Values estimated by a neural network for possibly hypothetical materials.

Crystal  Space group  System  Functional  Remark  Result
La2Ni5Cu12  R-3m  (0001) face  ML-DFT (r2SCAN)  -  r²SCAN ΔE_ads(H) -0.66 eV
Ca2AuScO6  Fm-3m  -  ML-DFT (r2SCAN)  -  hole effective mass 2.11 mₑ
hafnium triselenide  Cmcm  substitutional bismuth on the selenium site (Bi_{Se})  ML-DD-RSH-CAM  further charges may be stable  E(1+/0) - E_VBM 0.38 eV
C4HN7O3  P21/c  -  ML-hybrid DFT (HSE06)  -  optical dielectric constant 2.91
F-43m ZnTe(110) covered by Fm-3m CrN(100)  -  -  ML-r²SCAN+rVV10  this method failed a lab check  work of separation 0.49 J m⁻²
Ga5O6N  P63mc  -  ML-hybrid DFT (HSE06)  -  optical dielectric constant 3.74
Gd5Co2O12  P1  -  ML-r²SCAN+U  -  electron effective mass 12.5 mₑ
Sr3As2  Cmcm  -  ML-DFT (r2SCAN)  -  static dielectric constant ε0 18.7
C2/c SrSiO3(10-1) on R-3m RbLaO2(0001)  -  -  ML-r²SCAN+rVV10 with HSE06 band edges  -  VBO (SrSiO3 relative to RbLaO2) -4.37 eV
amorphous Si5Se61As34  -  -  ML-r²SCAN with HSE06's shift  a learned potential made the glass; this method failed a lab check  predicted E_Tauc 1.60 eV
Cs2HgRu(CN)6  Fm-3m  -  ML-DFT (r2SCAN)  -  shear modulus of elasticity 8.4 GPa
stack of two HfTe3 monolayers  -  -  ML-r²SCAN+rVV10  this method failed a lab check  work of separation 0.381 J m⁻²